Neural-network predictions for real and hypothetical materials (not calculations):

formula	space group	functional	result
HoPdNi10	Pmmm, no. 47	ML-DFT-r2SCAN	cohesive energy with SOC 4.65 eV per atom
La4Rh2CuAg	R-3m	ML-DFT-r2SCAN	R(633 nm) 48.5 %